Surrogate-model predictions for materials that may not exist (not first-principles results).

1. AlBeCuSi<sub>2</sub>S<sub>7</sub> (P3<sub>1</sub>): ML-r²SCAN+rVV10 longitudinal sound speed 5.58 km/s
2. Th<sub>2</sub>Cr<sub>2</sub>LaN<sub>6</sub> (I4/mmm): ML-r2SCAN meta-GGA longitudinal sound speed 6.14 km/s
3. Er<sub>3</sub>Zr<sub>5</sub> (I4/mcm): ML-r2SCAN meta-GGA longitudinal sound speed 3.78 km/s
4. Au<sub>3</sub>Ga<sub>2</sub>Zn<sub>4</sub>Sr (Pmm2): ML-r2SCAN meta-GGA longitudinal sound speed 3.35 km/s
5. MoGeO4 (Cmmm): ML-r2SCAN meta-GGA longitudinal sound speed 8.16 km/s
6. Ga<sub>2</sub>Cu<sub>2</sub>La (I4/mmm): ML-r2SCAN meta-GGA longitudinal sound speed 4.36 km/s
7. Pd<sub>5</sub>SbAs (P4/mmm): ML-r2SCAN meta-GGA longitudinal sound speed 4.21 km/s
8. Zr<sub>7</sub>Mg<sub>6</sub> (R-3m): ML-r2SCAN meta-GGA longitudinal sound speed 5.14 km/s